Estimates, from a fitted model

Columns: ML-estimated effective electron mass [m_e]; ML-estimated enthalpy of formation from the elements [eV/atom]; ML-estimated band gap energy [eV]; ML-estimated volume per atom [Å³]; ML-estimated highest phonon frequency [cm⁻¹]
LiAgN$_2$O$_4$ 3.9 -0.55 3.03 12.79 1400
CaAlNd$_3$O$_7$ [Cmme] 0.8 -3.6 5.42 13.48 730
La4Sn3Se12 0.29 -1.4 0.87 25.8 220
IrI3 1.1 -0.22 1.47 32.2 190
KHgP 0.079 -0.40 0.47 27.4 270
PrNaS2 0.56 -2.1 3.33 24.4 250
CuF (copper(I) fluoride) 0.68 -1.2 2.63 13.38 280
Ba3GdInO6 0.46 -2.9 3.86 17.46 590
OsCl$_3$ (osmium trichloride) 4.3 -0.58 1.29 22.8 410
Ba$_3$GaInO$_6$ 0.42 -2.6 3.27 16.61 660
Cd$_3$N$_2$ (cadmium nitride) 0.048 0.25 0.41 15.48 470
Sr$_{0.98}$La$_{0.02}$SnO$_3$ 0.38 -2.6 4.39 13.16 750
Rb$_3$InP$_4$Cl$_2$O$_{20}$ 0.9 -1.8 6.01 15.31 1300
Mn$_{0.98}$Cd$_{0.02}$Se 1.5 -0.8 3.16 24.3 210
RbAl$_5$S$_8$ 0.71 -1.4 3.76 23.2 560
AuCl$_5$O$_{14}$ 10 -0.07 2.88 15.18 1300
NaPrSnTe$_3$ 0.36 -1.0 0.84 32.4 160
GeN 0.45 -0.18 2.22 13.80 770